Approximate values from a learned model for possibly hypothetical materials (not simulated directly).

tetragonal CuPd2F6 in P42/mnm was studied in ML-HSE06, where its ion-clamped dielectric constant equals 3.0. trigonal LiPbGaF6 in P-31c was studied in ML-r²SCAN and HSE06, where its ion-clamped dielectric constant equals 2.4. triclinic ScBi3SI4O3 in P-1 was studied in ML-HSE06, where its ion-clamped dielectric constant equals 6.8. Within ML-r2SCAN, rhombohedral perovskite cesium germanium triiodide is found to have an ion-clamped dielectric constant of 7.0. tetragonal SrMg(CO3)2 in P4/m was studied in ML-HSE06, where its ion-clamped dielectric constant equals 2.6. tetragonal AgIn3Sb2Se2 in P-4m2 was studied in ML-HSE06, on the structure from HSEsol, where its electronic contribution to the relative permittivity at the HSE06 level equals 11. Within ML-r²SCAN and r²SCAN+rVV10, orthorhombic C6H5N3O2 in P212121 is found to have an ion-clamped dielectric constant of 3.0. perovskite KTO was studied in ML-HSE06, on the structure from B3LYP, where its electronic contribution to the relative permittivity at the HSE06 level equals 4.6. Within ML-r²SCAN+rVV10 and HSE06, monoclinic Rb2MnP2S6 in P21/c is found to have an ion-clamped dielectric constant of 4.0. orthorhombic K2Cu(CO3)2 in Fdd2 was studied in ML-HSE06, where its ion-clamped dielectric constant equals 2.4. Within ML-HSE06, monoclinic Sr2Ti4S9F2 in C2/m is found to have an ion-clamped dielectric constant of 7.5. Within ML-r2SCAN, monoclinic SrZnIrO5 in C2/c is found to have an ε_elec from r2SCAN of 9. Ca4Bi2Te in I-42d was studied in ML-r²SCAN and r²SCAN+rVV10, where its ion-clamped dielectric constant equals 10. Within ML-r2SCAN, cubic Zr3MoN6 in Ia-3 is found to have an ε_elec from r2SCAN of 12. Within ML-r2SCAN, trigonal Cs7KSc8S16 in P3m1 is found to have an ion-clamped dielectric constant of 5.3. Within ML-r²SCAN0, hexagonal RbCa4(AsO4)3 in P63 is found to have an ion-clamped dielectric constant of 2.7.